F-43m InSb(110) on Ibam SiS2(010) was studied in ML-r2SCAN+rVV10 with HSE06 band edges, where its valence offset (film less substrate) equals 2.36 eV. a monoclinic Ba₂Bi₂O₅(100)/tetragonal Sr₃SiO₅(101) stack was studied in ML-r2SCAN+rVV10 with HSE06 band edges, where its valence offset (film less substrate) equals 0.69 eV. a perovskite GdGaO₃(110)/hexagonal WS₂(0001) stack was studied in ML-r2SCAN+rVV10 with HSE06 band edges (remark: 4f levels left out), where its valence offset (film less substrate) equals -2.05 eV. Pnma SrCaGe(100) on P63/mmc SrCuAs(0001) was studied in ML-r2SCAN+rVV10 with HSE06 band edges, where its valence offset (film less substrate) equals -0.45 eV. Within ML-r2SCAN+rVV10 with HSE06 band edges, a cubic Cu₃NbSe₄(110)/half-Heusler LiAlSi(110) stack is found to have a valence offset (film less substrate) of -1.27 eV. Within ML-r2SCAN+rVV10 with HSE06 band edges, an orthorhombic LaOS(110)/hexagonal AlN(101̄0) stack is found to have a valence offset (film less substrate) of 2.19 eV. Within ML-r2SCAN+rVV10 with HSE06 band edges, a rock-salt LiI(100)/triclinic HfZrO₄(110) [baddeleyite (110)] stack is found to have a valence offset (film less substrate) of 1.66 eV. Within ML-r2SCAN+rVV10 with HSE06 band edges, an orthorhombic Ca₃GeO(110)/rhombohedral Al₄C₃(0001) stack is found to have a valence offset (film less substrate) of 1.95 eV. Within ML-r2SCAN+rVV10 with HSE06 band edges, I4/m CsAgO(110) on R-3c Ga2O3(0001) is found to have a valence offset (film less substrate) of 1.34 eV. Within ML-r2SCAN+rVV10 with HSE06 band edges, a PuBr3-type DyCl₃(010)/cubic BaO(100) stack (remark: 4f levels left out) is found to have a valence offset (film less substrate) of -3.37 eV. a c-BN(110)/cubic La₂O₃(110) stack was studied in ML-r2SCAN+rVV10 with HSE06 band edges, where its valence offset (film less substrate) equals 0.50 eV. Within ML-r2SCAN+rVV10 with HSE06 band edges, a cubic Rb₂O(111)/hexagonal CdSe(0001)A stack is found to have a valence offset (film less substrate) of 0.63 eV. Within ML-r2SCAN+rVV10 with HSE06 band edges, an orthorhombic SrGd₂O₄(100)/rhombohedral KSmS₂(101̄4) stack (remark: 4f levels left out) is found to have a valence offset (film less substrate) of -0.91 eV. a tetragonal Si₃Ge(112) [diamond structure (110)]/trigonal Se(101̄0) stack was studied in ML-r2SCAN+rVV10 with HSE06 band edges, where its valence offset (film less substrate) equals 0.03 eV. a tetragonal MnF₂(100)/hexagonal SrCuAs(101̄2) stack was studied in ML-r2SCAN+rVV10 with HSE06 band edges, where its valence offset (film less substrate) equals -3.30 eV. P4mm PbTiO3(100) on P21/m PbTi3O7(001) was studied in ML-r2SCAN+rVV10 with HSE06 band edges, where its valence offset (film less substrate) equals 0.16 eV. Within ML-r2SCAN+rVV10 with HSE06 band edges, an orthorhombic MgTi₂O₅(110)/monoclinic Mg₃P₂O₈(011) stack is found to have a valence offset (film less substrate) of 0.39 eV. a cubic K₂Se(110)/Y₂WO₆(010) [C2/c] stack was studied in ML-r2SCAN+rVV10 with HSE06 band edges, where its valence offset (film less substrate) equals 1.90 eV. a perovskite GdGaO₃(001)/tetragonal AgAlS₂(101) stack was studied in ML-r2SCAN+rVV10 with HSE06 band edges (remark: 4f levels left out), where its valence offset (film less substrate) equals -2.05 eV. a zinc-blende BeTe(110)/cubic Ge(100) stack was studied in ML-r2SCAN+rVV10 with HSE06 band edges, where its valence offset (film less substrate) equals -1.01 eV. Within ML-r2SCAN+rVV10 with HSE06 band edges, a L-Mg₂NF(001)/CaFe2O4-type SrY₂O₄(100) stack is found to have a valence offset (film less substrate) of 1.22 eV. Within ML-r2SCAN+rVV10 with HSE06 band edges, an orthorhombic PdS₂(001)/cubic Si(111) stack, fit 4 is found to have a valence offset (film less substrate) of 0.30 eV. Within ML-r2SCAN+rVV10 with HSE06 band edges, a tetragonal LiOH(001)/monoclinic HfS₃(001) stack is found to have a valence offset (film less substrate) of 0.33 eV. a rhombohedral MnTiO₃(101̄4)/cubic ZnS(110) stack was studied in ML-r2SCAN+rVV10 with HSE06 band edges, where its valence offset (film less substrate) equals -0.37 eV.